Predictions of a model fitted to DFT for possibly hypothetical materials:

SnSe$_{2}$ monolayer contacted by Bi(01-12)
functional: ML-r2SCAN+rVV10
work of adhesion W$_{adh}$ for rigid separation: 0.4 J m⁻²